Within ML-r²SCAN, Ti3ZnTe6 (titanium zinc telluride) [R-3] is found to have a C33 of 66 GPa.